These calculated values have been blurred a little, so none is exact.

The predicted formation energy of a vacancy for migration of the Ta_Ir–V_Ir pair in Ir (Fm-3m, fcc), using approximate DFT (r2SCAN), is about 1.74 eV.
Using approximate DFT (r2SCAN), we find that the formation energy of a vacancy for Pt migration by the vacancy mechanism in Ni (Fm-3m, fcc, on Ni's site, paired with a vacancy of Ni) is 1.31 eV.
For migration of the Ge_Nb–V_Nb pair in Nb (Im-3m, bcc), the formation energy of a vacancy at the approximate DFT (r2SCAN) level of theory is 3.10 eV.
Within approximate DFT (r2SCAN), the formation energy of a vacancy for migration of the Al_Au–V_Au pair in Au (Fm-3m, fcc) comes to 0.6 eV.
Density functional theory with approximate DFT (r2SCAN) puts the formation energy of a vacancy for Ta migration by the vacancy mechanism in Rh (Fm-3m, fcc, on Rh's site, paired with a vacancy of Rh) at 1.5 eV.
Modelling migration of the Cu_Pt–V_Pt pair in Pt (Fm-3m, fcc) with approximate DFT (r2SCAN), one finds that the formation energy of a vacancy is about 0.8 eV.
Checked the approximate DFT (r2SCAN) formation energy of a vacancy for migration of the Ni_Ta–V_Ta pair in Ta (Im-3m, bcc) and got 3.28 eV.
